# Surrogate-model predictions for possibly hypothetical materials (not simulated directly)

Calculations on Fm-3m RbBr(100) on F-43m GaP(110) with ML-r2SCAN+rVV10 with HSE06 band edges yield a ΔEv (film relative to the substrate) of -1.65 eV.
Calculations on a Cu₂HgSiTe₄(001)/ZrS₂(0001) heterostructure with ML-r2SCAN+rVV10 with HSE06 band edges yield a ΔEv (film relative to the substrate) of 1.30 eV.
Calculations on Pnma Ca2Si(001) on P4/nmm LaSF(001) with ML-r2SCAN+rVV10 with HSE06 band edges yield a ΔEv (film relative to the substrate) of 2.59 eV.
Calculations on I-42d CuPN2(110) on Fd-3m Ge(111) with ML-r2SCAN+rVV10 with HSE06 band edges yield a ΔEv (film relative to the substrate) of -1.31 eV.
With ML-r2SCAN+rVV10 with HSE06 band edges, we obtain for a NaBr(110)/AlSb(111)A heterostructure, coincidence cell 2 a ΔEv (film relative to the substrate) of -3.67 eV.
With ML-r2SCAN+rVV10 with HSE06 band edges, we obtain for a Na₂Se(110)/CdTe(100) heterostructure a ΔEv (film relative to the substrate) of -1.07 eV.
With ML-r2SCAN+rVV10 with HSE06 band edges, we obtain for an YNiBi(110)/CuBS₂(101) heterostructure, coincidence cell 2 a ΔEv (film relative to the substrate) of 1.31 eV.
Calculations on an AlSb(110)/triclinic HfZrO₄(101) [baddeleyite (-101)] heterostructure, coincidence cell 2 with ML-r2SCAN+rVV10 with HSE06 band edges yield a ΔEv (film relative to the substrate) of 3.64 eV.
With ML-r2SCAN+rVV10 with HSE06 band edges, we obtain for a BaAu₂O₄(112)/MgO₂H₂(0001) heterostructure a ΔEv (film relative to the substrate) of 0.96 eV.
Calculations on a PtF₄(110)/NaHoS₂(0001) heterostructure with ML-r2SCAN+rVV10 with HSE06 band edges (remark: 4f levels left out) yield a ΔEv (film relative to the substrate) of -1.56 eV.
With ML-r2SCAN+rVV10 with HSE06 band edges, we obtain for a RbF(100)/In₂Ge₂O₇(110) heterostructure a ΔEv (film relative to the substrate) of -1.14 eV.
With ML-r2SCAN+rVV10 with HSE06 band edges, we obtain for an AgAlS₂(101)/AlGaAs₂(112) [zincblende (110)] heterostructure a ΔEv (film relative to the substrate) of -1.11 eV.